compound, functional, remark, work of separation W_sep [J/m^2]
2L-RbBiO2, ML-r²SCAN+rVV10, this method failed a lab check, 0.347